Estimates, from a fitted model

For each compound: ML-estimated heat of formation [eV/atom]; ML-estimated thermal conductivity [W/(m K)]
Ce2TeBr6 | -1.91 0.8
SeF6 | -1.62 1.5
BaGd6Te2O8 | -3.38 2.3
magnesium platinum fluoride (MgPtF6) | -2.36 3.5
Ta5Pd3 intermetallic | -0.26 24
InPb intermetallic | -0.04 31
InGa2Cu intermetallic | -0.07 55
barium titanium lanthanum oxide (Ba3Ti3La2O12) | -3.51 1.6